{"formula": "monolayer SnO on Ti(0001)", "xc": "ML-r2SCAN+rVV10", "work of separation without relaxation [J/m^2]": 1.74}
{"formula": "KAl11Se17", "sg": "P63/mmc", "xc": "ML-r2SCAN", "remark": "without LO-TO splitting", "highest Γ-point phonon frequency [cm-1]": 439}
{"formula": "monolayer SnS2 on Cu(110)", "xc": "ML-r2SCAN+rVV10", "work of separation without relaxation [J/m^2]": 4.36}
{"formula": "face-centered cubic platinum(111) slab", "xc": "ML-r2SCAN", "energy of adsorption of NH3 (r²SCAN meta-GGA) [eV]": -1.18}
{"formula": "rhombohedral LaAlO3(01-12)/TaON(100) junction", "xc": "ML-r2SCAN+rVV10", "remark": "this method failed a lab check", "work per unit area to separate the interface into two free surfaces [J/m^2]": 1.95}
{"formula": "La3WO6F3", "sg": "P63/m", "xc": "ML-r2SCAN", "static relative permittivity": 17.7}
{"formula": "HfCr5Si4(120) slab", "sg": "P4/m", "xc": "ML-r2SCAN", "work function [eV]": 4.32}
{"formula": "glassy As6Ge17S34Si43", "xc": "ML-r2SCAN+D3", "remark": "a learned potential made the glass", "predicted gap without tail states [eV]": 1.72}
{"formula": "Au(111)/scheelite-structured BaWO4(001) stack", "xc": "ML-r2SCAN+rVV10 with HSE06 band edges", "Schottky barrier height for electrons [eV]": 2.97}
{"formula": "NbCu2", "sg": "Fddd", "case": "(Nb_Cu + Cu_Nb) defect complex, charge: 0", "xc": "ML-r2SCAN", "formation energy of a close antisite pair [eV]": 1.80}
{"formula": "AuSnAs(110) slab", "sg": "C2", "xc": "ML-r2SCAN+rVV10", "work function [eV]": 4.61}
{"formula": "ZnGa4As4Te", "sg": "C2221", "xc": "ML-r2SCAN+rVV10", "modulus of rigidity (G) [GPa]": 41.3}
{"formula": "Im-3m Ta(110) on I4/mcm AgAl2(101)", "xc": "ML-r2SCAN+rVV10", "remark": "this method failed a lab check", "work per unit area to separate the interface into two free surfaces [J/m^2]": 3.61}
{"formula": "La3AuIn2Se8", "sg": "I-42d", "xc": "ML-r2SCAN", "incompressibility [GPa]": 48.9}
{"formula": "Hf3MoN6", "sg": "P1", "xc": "ML-PBEsol", "predicted band gap [eV]": 1.01}
{"formula": "AlAsS4", "sg": "P222", "xc": "ML-HSE06", "high-frequency relative permittivity": 3.99}
{"formula": "Mg15PtS16(110) slab", "sg": "Im-3m", "xc": "ML-r2SCAN", "surface formation energy [J/m^2]": 0.67}
{"formula": "β-AlGaO3–β-Ga2O3 heterointerface (substrate: β-In0.25Ga1.75O3(001))", "xc": "an ML model of a dielectric-dependent hybrid + SOC", "remark": "this method failed a lab check", "conduction band offset (β-Ga2O3 relative to β-AlGaO3) [eV]": -0.87}
{"formula": "P3121 BaZnO2(0001) on I222 Ag2BaSnSe4(010)", "xc": "ML-r2SCAN+rVV10", "remark": "this method failed a lab check", "work per unit area to separate the interface into two free surfaces [J/m^2]": 0.99}
{"formula": "BeInPO4", "sg": "Pna21", "case": "300 K", "xc": "ML-r2SCAN", "monoisotopic lattice thermal conductivity [W m-1 K-1]": 2.03}
{"formula": "fcc palladium", "case": "isolated Ga solute atom", "xc": "ML-r2SCAN", "enthalpy of solution from the pure element [eV]": -2.02}
{"formula": "HgGa2Te4 bilayer", "xc": "ML-r2SCAN+rVV10", "remark": "this method failed a lab check", "energy per unit area required to separate the layers [J/m^2]": 0.281}
{"formula": "amorphous Hf38Y24Mg22Si16 oxide", "xc": "ML-r2SCAN", "remark": "a learned potential made the glass", "ε(0)": 14.9}
{"formula": "Nb2ZnN(20-21) slab", "sg": "P63/mmc", "xc": "ML-PBEsol", "work function [eV]": 4.01}
{"formula": "PdSnSe", "sg": "Pca21", "xc": "ML-r2SCAN", "remark": "without LO-TO splitting", "highest Γ-point phonon frequency [cm-1]": 214}
{"formula": "lanthanum", "sg": "P63/mmc", "case": "isolated Sn solute atom", "xc": "ML-r2SCAN", "enthalpy of solution from the pure element [eV]": -1.78}
{"formula": "amorphous Ge57Y43 oxide", "xc": "an ML model of a learned potential", "density [g/cm³]": 4.37}
{"formula": "C4H6Cl4Cu4N4", "sg": "P21/c", "xc": "ML-r2SCAN+rVV10", "ΔH_f [eV/atom]": -0.23}
{"formula": "LuZnZrN3", "sg": "P1", "case": "temperature: 300", "xc": "ML-r2SCAN+rVV10", "isotopically pure average lattice thermal conductivity at 300 K (r2SCAN, BTE) [W m-1 K-1]": 7.8}
{"formula": "glassy Sn0.89Zn0.11O1.89", "xc": "ML-r2SCAN+rVV10", "remark": "a learned potential made the glass", "density [g/cm³]": 6.51}
{"formula": "glassy As33Se25Si19Te23", "xc": "an ML model of a learned potential", "density [g/cm³]": 4.09}
{"formula": "BaRaCaWO6", "sg": "F-43m", "xc": "ML-r2SCAN", "remark": "without LO-TO splitting", "highest Γ-point phonon frequency [cm-1]": 824}